# Approximate values from a learned model

Formula, Space group, Method, Result
AlInP2(112) surface, "P-4m2, #115", ML-DFT (r2SCAN), ionization potential 5.7 eV
MnInO(BO3), Cc, "ML-HSE06, on the structure from r2SCAN+U", electronic dielectric constant 3.5